ML estimates for materials that may not exist (not first-principles results).

[ML-r2SCAN] crystalline OsTa/amorphous hafnium silicate interface (remark: a learned potential made the glass; this method failed a lab check): effective work function = 4.46 eV
[ML-r2SCAN] crystalline Ru3Nb/amorphous zirconia interface, interfacial oxygen 4.5 nm⁻² (remark: a learned potential made the glass; this method failed a lab check): effective work function = 4.43 eV
[ML-r2SCAN] GaIn/amorphous alumina interface, interfacial oxygen 2 nm⁻² (remark: a learned potential made the glass; this method failed a lab check): effective work function = 4.41 eV
[ML-r2SCAN] crystalline Ti3Mg/amorphous silica interface (remark: a learned potential made the glass; this method failed a lab check): effective work function = 3.52 eV
[ML-r2SCAN] W3Nb/amorphous hafnium silicate interface (remark: a learned potential made the glass; this method failed a lab check): effective work function = 4.14 eV
[ML-r2SCAN] AgIn on amorphous HfO2 (remark: a learned potential made the glass; this method failed a lab check): effective work function = 3.96 eV
[ML-r2SCAN] Sc3Ti on amorphous Al2O3 with 7 O/nm² between them (remark: a learned potential made the glass; this method failed a lab check): effective work function = 3.17 eV
[ML-r2SCAN] AlTl/amorphous zirconia interface (remark: a learned potential made the glass; this method failed a lab check): effective work function = 3.65 eV
[ML-r2SCAN] crystalline Re3Be on amorphous HfSiO4 (remark: a learned potential made the glass; this method failed a lab check): effective work function = 4.55 eV
[ML-r2SCAN] iron monoaluminide/amorphous hafnium oxide interface (remark: a learned potential made the glass; this method failed a lab check): effective work function = 3.55 eV
[ML-r2SCAN] Sc3Mn on amorphous Al2O3 (remark: a learned potential made the glass; this method failed a lab check): effective work function = 3.42 eV
[ML-r2SCAN] NiPb/amorphous hafnium oxide interface (remark: a learned potential made the glass; this method failed a lab check): effective work function = 4.20 eV
[ML-r2SCAN] crystalline TaZrC2 on amorphous ZrO2 (remark: a learned potential made the glass; this method failed a lab check): effective work function = 3.87 eV
[ML-r2SCAN] largely disordered Zn3Pt/amorphous hafnium oxide interface (remark: a learned potential made the glass; this method failed a lab check): effective work function = 4.01 eV
[ML-r2SCAN] W3Sc/amorphous zirconia interface (remark: a learned potential made the glass; this method failed a lab check): effective work function = 3.69 eV
[ML-r2SCAN] Fe3Zn/amorphous hafnium oxide interface (remark: a learned potential made the glass; this method failed a lab check): effective work function = 3.99 eV
[ML-r2SCAN] crystalline TaWN2/amorphous alumina interface (remark: a learned potential made the glass; this method failed a lab check): effective work function = 4.83 eV
[ML-r2SCAN] Ti3Ir/amorphous hafnium oxide interface, interfacial oxygen 7 nm⁻² (remark: a learned potential made the glass; this method failed a lab check): effective work function = 3.66 eV
[ML-r2SCAN] Ti3Zr on amorphous SiO2 (remark: a learned potential made the glass; this method failed a lab check): effective work function = 3.72 eV
[ML-r2SCAN] Co3Ir on amorphous ZrO2 with 7 O/nm² between them (remark: a learned potential made the glass; this method failed a lab check): effective work function = 5.31 eV
[ML-r2SCAN] crystalline ScAu/amorphous silica interface (remark: a learned potential made the glass; this method failed a lab check): effective work function = 3.53 eV
[ML-r2SCAN] crystalline Mo3NbC4/amorphous hafnium oxide interface (remark: a learned potential made the glass; this method failed a lab check): effective work function = 4.31 eV
[ML-r2SCAN] Hf3Ru/amorphous hafnium oxide interface (remark: a learned potential made the glass; this method failed a lab check): effective work function = 3.49 eV
[ML-r2SCAN] crystalline WYN2 on amorphous HfO2 (remark: a learned potential made the glass; this method failed a lab check): effective work function = 3.69 eV